Properties predicted by machine learning for possibly hypothetical materials.

Calculations on tetragonal TiSb2 (101) deposited on monoclinic Pd5B2 (100) with ML-r2SCAN+rVV10 yield a minimum distance across the interface d_min of 2.45 Å. With ML-r2SCAN+rVV10, we obtain for tetragonal La2BiO2 (103) deposited on hexagonal Mg (0001) a minimum distance across the interface d_min of 2.03 Å. With ML-r2SCAN+rVV10, we obtain for cubic Mo3Ga (100) deposited on rhombohedral MoS2 (0001) a minimum distance across the interface d_min of 2.42 Å. With ML-r2SCAN+rVV10, we obtain for orthorhombic Cu2GeTe3 (010) deposited on cubic VN (100) a minimum distance across the interface d_min of 2.16 Å. With ML-r2SCAN+rVV10, we obtain for monoclinic MoO2 (100) deposited on cubic CaO (100) a minimum distance across the interface d_min of 2.18 Å. With ML-r2SCAN+rVV10, we obtain for cubic CdTe (110) deposited on orthorhombic Na2S5 (011) a minimum distance across the interface d_min of 2.59 Å. Calculations on tetragonal Hf3Te2 (001) deposited on TiO2 (101) [I41/amd] with ML-r2SCAN+rVV10 yield a minimum distance across the interface d_min of 3.06 Å. Calculations on cubic Co (100) deposited on cubic ZrW2 (111) with ML-r2SCAN+rVV10 yield a minimum distance across the interface d_min of 2.50 Å. With ML-r2SCAN+rVV10, we obtain for cubic MgS (100) deposited on cubic Sc2O3 (110) a minimum distance across the interface d_min of 2.00 Å. With ML-r2SCAN+rVV10, we obtain for P4/mmm MnPt(110) on Pmn21 Cu3AsS4(010) a minimum distance across the interface d_min of 2.33 Å. With ML-r2SCAN+rVV10, we obtain for Fm-3m Au(111) on P21/c As2S3(010) a minimum distance across the interface d_min of 2.58 Å. With ML-r2SCAN+rVV10, we obtain for rhombohedral IrF3 (01-12) deposited on hexagonal InSb (10-10) a minimum distance across the interface d_min of 2.13 Å. With ML-r2SCAN+rVV10, we obtain for cubic AgCl (111) deposited on rhombohedral InF3 (01-12) a minimum distance across the interface d_min of 2.26 Å. With ML-r2SCAN+rVV10, we obtain for cubic Ho2O3 (100) deposited on orthorhombic Ta3N5 (110) a minimum distance across the interface d_min of 1.92 Å. With ML-r2SCAN+rVV10, we obtain for hexagonal Sc5Si3 (10-10) deposited on rhombohedral YOF (01-12) a minimum distance across the interface d_min of 2.07 Å. With ML-r2SCAN+rVV10, we obtain for rhombohedral Ge4As2Te7 (0001) deposited on cubic YP (100) a minimum distance across the interface d_min of 3.25 Å.